| Crystal | Space group | Method | Direct absorption onset at α = 1 μm⁻¹ [eV] |
|---|---|---|---|
| C6H8Cl2CuN4 | P-1 | ML-r²SCAN+rVV10 shifted to the HSE06 gap | 3.48 |
| RbTl2YCl6 | P21/c | ML-r²SCAN shifted to the HSE06 gap + spin-orbit coupling | 5.01 |
| Cs3In2SbN2 | Pbam | ML-r²SCAN+rVV10 shifted to the HSE06 gap | 1.44 |
| MnGe2I6 | P-31m | ML-r²SCAN+U+rVV10 shifted to the HSE06 gap | 3.13 |